Machine-learning estimates, not calculations

At the estimated HSE06 level, the nearest-neighbour configuration of Na at a site normally held by Al and a single Be atom replacing Al in θ-Al2O3 shows a binding energy for Be_Al(-1) + Na_Al(-1) → Be_Al–Na_Al(-2) of 0.25 eV.

At the ML-estimated HSE06 level, a complex of zinc substituting for silicon and a manganese interstitial in diamond cubic Si shows an energy gain upon Zn_Si(-1) + Mn_i(+2) → Zn_Si–Mn_i(+1) of 2.03 eV.

According to estimated HSE06, interstitial Na next to interstitial O in α-quartz SiO2 (space group P3221) has a pair binding energy for a Fermi level at mid-gap of 1.99 eV.

At the estimated HSE06 level, Zr on Ga's site next to a vacancy of In in crystalline InGaZnO4, with Ga and Zn ordered in rows shows a binding energy (positive if they attract) (between neutral defects) of 2.03 eV.

At the ML-estimated HSE06 level, a complex of C substituting for O and interstitial N in Hf0.5Zr0.5O2 in hafnia's polar orthorhombic form, with Hf and Zr in alternate (001) planes shows a charge-neutral pair binding energy of 2.81 eV.

According to surrogate HSE06, the first-neighbour pair formed by a single Ag atom replacing Si and Ge substituting for Si in HfSiO4 (space group I41/amd) has a binding energy (positive if they attract) (Ag_Si(+1) + Ge_Si(0) → Ag_Si–Ge_Si(+1)) of 0.07 eV.

According to ML-predicted HSE06, one Co atom in an interstitial position and substitutional N on the Ge site on neighbouring sites in germanium has a Fermi-level-dependent binding energy at the valence band's top of 0.46 eV.

At the ML-predicted HSE06 level, the La_Hf substitutional defect adjacent to Ni at an interstitial site in polar orthorhombic HfO2 shows a binding energy of the +3 complex of 1.11 eV.

At the ML-predicted HSE06 level, substitutional Hf on the Al sublattice next to interstitial Be in wurtzite AlN (space group P63mc) shows a binding energy of the 0 complex of 1.04 eV.

At the ML-HSE06 level, As on the N site next to Cl on the N site in wurtzite GaN (space group P63mc) shows a binding energy at E_F = the valence band's top of -0.38 eV.

At the ML-estimated HSE06 level, a complex of substitutional Al on the Sn sublattice and S substituting for O in tetragonal SnO shows a binding energy with pair and constituents neutral of 0.15 eV.

At the ML-predicted HSE06 level, a V_Zn vacancy paired with interstitial Mn in zinc-blende ZnSe shows a complex binding energy, v_Zn(-2) + Mn_i(+1) → v_Zn–Mn_i(-1) of 1.68 eV.